This document contains no calculations or measurements, only machine-learned estimates of what each named method would give. Some random noise has been added.

For the association energy (> 0 is attractive) for neutral pair from neutral constituents of the palladium-palladium pair (Pd$_{\mathrm{Ge}}$–Pd$_{\mathrm{Ge}}$) in Ge, ML-estimated HSE06 yields about 0.61 eV.
For the Au–W complex (Au_{Si}–W_{i}) in Si, we find the ML-estimated HSE06 binding energy of the complex (neutral pair from neutral constituents, > 0 is attractive) to be 1.50 eV.
The ML-estimated r2SCAN+rVV10 result for the work of separation (relaxed separated slabs minus the joined interface, per unit area, with the impurity on its preferred side) of SnO2(100) covered first with 6.6 atoms/nm² of chlorine and then with Ni(111) (remark: this method failed a lab check: a work of adhesion's change between two substrates) is about 0.40 J/m^2.
Based on ML-estimated r2SCAN, the interfacial segregation energy for magnesium occupying one Si site at the a-Y0.8Ta0.2O1.7/SiGe3(001) interface (remark: an idealized interface; a learned potential made the glass) is estimated at about -1.83 eV.
This section concerns a Pt–W defect pair (Pt<sub>Si</sub>–W<sub>Si</sub>) in zincblende Si<sub>0.5</sub>Ge<sub>0.5</sub> (ordered alloy phase), whose pair binding energy (neutral defects, energy released on pairing) in ML-estimated HSE06 is 0.54 eV.
What does ML-estimated r2SCAN give for the relaxed work of separation of the interface between In(101) and polar orthorhombic hafnia-structured HfO2(100) containing oxygen impurities at 4.0e14 cm⁻² (remark: not checked against measurements)? 1.4 J/m^2.
[ML-estimated r2SCAN+rVV10] The work of separation after relaxation for the Ir(001)/Na2O(111) stack with nitrogen at 11.5 atoms per nm² between the layers (remark: this method failed a lab check: a work of adhesion's change between two substrates) is 0.5 J/m^2.
The value we adopt for the ML-estimated HSE06 complex binding energy (neutral pair from neutral constituents, energy released on pairing) of O<sub>i</sub>-Au<sub>Si</sub> in diamond cubic Si (Fd-3m) is 0.8 eV.
Here the binding energy for an added copper atom on top of the layer immediately neighbouring the hafnium adatom in single-layer WS2 (remark: all defects neutral) is given by ML-estimated HSE06 as about 0.63 eV.
With ML-estimated r2SCAN, the relaxed work of separation (cost per unit area of detaching the film, with the impurity on the more favourable face) for the Pt(001)-on-LiTaO3(10-10) interface carrying chlorine at an areal density of 9.2 nm^-2 (remark: not checked against measurements) is about 0.08 J/m^2.
If ML-estimated HSE06 is used for a Zn–B defect pair (Zn(Ce)–Bᵢ) in ceria (CeO₂) (#225), the resulting binding energy (positive if they attract) (between neutral defects) is about 5.3 eV.
The ML-estimated r2SCAN functional places the segregation energy per dopant atom for interstitial aluminum at the junction of Pt and SiGe(110) (remark: an idealized interface) at -3.99 eV.
In this work, the total binding energy (energy released on assembling the neutral cluster from isolated neutral defects) for the vacancy-dopant cluster SnZnV in Si at the ML-estimated HSE06 level is about 3.0 eV.
For a system consisting of a pair made of an As-for-O substitution and Nb at an interstitial site in anatase (titanium dioxide), the ML-estimated HSE06 Eb for neutral defects (energy released on pairing) is 3.1 eV.
Density functional theory with ML-estimated HSE06 puts the binding energy (energy released when two neutral defects form a neutral pair) for zirconium on the W sublattice as a nearest neighbour of a vacancy on the S sublattice in single-layer WS2 at 1.1 eV.
Within the ML-estimated HSE06 approximation, the binding energy (positive if they attract) (between neutral defects) for vanadium in an interstitial position paired with a Cu atom occupying a N lattice site in Si₂N₂O (Cmc2₁) takes the value about 3.0 eV.
ML-estimated r2SCAN segregation energy per dopant atom for nitrogen substituting for Si located at the Si(111)/W5Si3 boundary (remark: an idealized interface): about -2.6 eV.
ML-estimated HSE06 predicts the association energy (neutral defects, positive means attraction) for F on Ge's site next to Sb on Ge's site in diamond-cubic Ge (Fd-3m) to be 1.0 eV.
